At the ML-r2SCAN with HSE06's shift level, amorphous 63.9B2O3–21.3Y2O3–14.8SiO2 (mol%) (remark: a learned potential made the glass; this method failed a lab check) shows an estimated optical band gap E_g from the Tauc plot of 6.81 eV.
At the ML-r2SCAN with HSE06's shift level, amorphous Ba40B34Ge26 oxide (remark: a learned potential made the glass; this method failed a lab check) shows an estimated optical band gap E_g from the Tauc plot of 5.25 eV.